Surrogate-model predictions for real and hypothetical materials (not simulated directly).

With ML-r²SCAN+U, we obtain for Rh2TeF3 [Imma, no. 74] a mdh* of 2.7 m_e. Calculations on Ca2Pd12As7 [P-6] with ML-DFT-r2SCAN yield an average elastic wave velocity vm of 1.9 km s⁻¹. Calculations on Cs2ThI6 [P-1, no. 2] with ML-r²SCAN + SOC yield a spin-orbit-induced spin splitting in the valence band of 0.0 meV. With ML-DFT-PBEsol, we obtain for HoMg17Si2Hg3 [I4] (remark: 4f moments left out) a net magnetization of 0.00 μB per atom. Calculations on Sr15Ca4Sb6P6 [Cmc21] with ML-r²SCAN+rVV10 shifted to the HSE06 gap yield a long-wavelength birefringence of 0.05. Calculations on CaRh2Ge [I4/mmm, no. 139] with ML-DFT-r2SCAN yield a single-crystal elastic constant C13 of 93 GPa. Calculations on Sr2Li6MgW2N8 [R3m] with ML-r²SCAN shifted to the HSE06 gap yield a maximum theoretical PV efficiency for a 0.5-micrometer-thick absorber (direct absorption only) of 0 %. With ML-r²SCAN+rVV10, we obtain for BeNiHfS4 [P4_122, no. 91] an electron density-of-states effective mass of 1.5 m_e. Calculations on Y2NiAs2 [Pbcm, no. 57] with ML-DFT-r2SCAN yield a solar absorptance of an opaque sample of 57 %. With ML-r²SCAN shifted to the HSE06 gap, we obtain for ZnNiPdO4 [P4_122, no. 91] a double refraction for 589 nm light of 0.05. With ML-r²SCAN + SOC, we obtain for KNaSi2S5 [Pmmn] a spin-orbit-induced spin splitting in the valence band of 0.0 meV. Calculations on Zr5NbSn2 [I4/mmm, no. 139] with ML-DFT-r2SCAN yield an ε2 at 0.5 eV excluding the intraband (Drude) term of 71. With ML-DFT-r2SCAN, we obtain for LaNi2Zn4 [P4_2/mnm, no. 136] a ferromagnetic stabilization energy relative to the lowest competing magnetic order of 1 meV per magnetic atom. With ML-DFT-r2SCAN, we obtain for SrMgAsI [P4/nmm, no. 129] a hole effective mass along [001] of 6 m_e. Calculations on Cs3Rb2H5 [C2/m, no. 12] with ML-r²SCAN + SOC yield a valence-band spin-splitting coefficient α of 0.000 eV Å. Calculations on PdAl8 [I4/mmm, no. 139] with ML-DFT-r2SCAN yield a Young's modulus (Y) of 110 GPa. Calculations on Sr3Sb2O [Pbam, no. 55] with ML-r²SCAN + SOC yield a CB spin splitting of 0 meV. Calculations on Ti3Fe2Cu8IrSe6 [P3m1, no. 156] with ML-DFT-r2SCAN yield a fraction of daylight transmitted by a 10-nm-thick film of 28 %. With ML-DFT-r2SCAN, we obtain for SrSO4 [I41/a] (at 300 K) a frequency ω at which the normalized cumulative κL reaches 90% of 164 cm⁻¹. Calculations on Y2B3AuIr4 [P-4m2, no. 115] with ML-DFT-r2SCAN yield a resistivity–mean free path product along the best axis of 17 ×10⁻¹⁶ Ω m². Calculations on Rb2NaGaP2 [C2/m, no. 12] (T = 300 K) with ML-r²SCAN+rVV10 yield a lattice thermal diffusivity αL of 0.9 mm²/s. With ML-DFT-r2SCAN, we obtain for NaGd(SO4)2 [P21/m] a ΔE(VB1–VB2) of 0.00 eV. Calculations on MnCrTiO6 [P4_2nm, no. 102] (T = 300 K) with ML-r²SCAN+U yield a specific-heat-weighted anharmonic phonon linewidth in percent of frequency of 2.9. With ML-DFT-r2SCAN, we obtain for Ta3Te2 [Aem2, no. 39] a first moment of the normalized phonon density of states of 141 cm⁻¹. Calculations on Y6MnAs2S3 [C2/m] with ML-r²SCAN+rVV10 yield a single-crystal elastic constant C12 of 37 GPa. With ML-DFT-r2SCAN, we obtain for Sr2In2Ag [Pma2] a root mean square (RMS) electron velocity on the Fermi surface of 4.9 ×10⁵ m/s. Calculations on LuHf12Sc9Nb8N28 [C2/m, no. 12] with ML-DFT-r2SCAN yield a single-crystal elastic constant C13 of 154 GPa. Calculations on Pd2TeSe6 [C2/m, no. 12] with ML-r²SCAN+rVV10 yield an ε2 at 2 eV excluding the intraband (Drude) term of 24. With ML-DFT-r2SCAN, we obtain for Y2ScSi2 [P4/mbm, no. 127] an electronic DOS at the Fermi energy of 0.59 per eV per atom. With ML-DFT-r2SCAN, we obtain for Y2SFeN [P4/mmm, no. 123] a shear sound velocity of 3.6 km s⁻¹. Calculations on Cu2Mg(VO4)2 [P1] with ML-DFT-r2SCAN yield a F_vib(100 K) of 71 meV/atom. Calculations on Tb3Ir2Ni7 [R-3m] with ML-DFT-r2SCAN (remark: 4f moments left out) yield a Js of 0.16 T.